Surrogate-model predictions

## tungstenite (tungsten(IV) sulfide) (P6$_{3}$/mmc, hexagonal), defect pair of chlorine on the sulfur site and sodium on the tungsten site
surrogate HSE06 results
association energy for (Cl$_\text{S}$-Na$_\text{W}$)$^{-1}$ from Cl$_\text{S}^{+1}$ + Na$_\text{W}^{-2}$ (positive = bound): 1.91 eV

## α-germanium, defect pair of an arsenic substitutional and interstitial lithium
ML-estimated HSE06 results
association energy for E$_{F}$ at the CBM (positive = bound): 0.05 eV

## β-gallium sesquioxide, defect pair of zirconium on the gallium site and interstitial lithium
surrogate HSE06 results
association energy for neutral pair from neutral constituents (positive = bound): -0.39 eV

## 3C-carborundum (F$\bar{4}$3m, cubic), defect pair of chromium on the carbon site and interstitial manganese
surrogate HSE06 results
association energy for (Cr$_\text{C}$-Mn$_\text{i}$)$^{+2}$ from Cr$_\text{C}^{+1}$ + Mn$_\text{i}^{+1}$ (positive = bound): 0.51 eV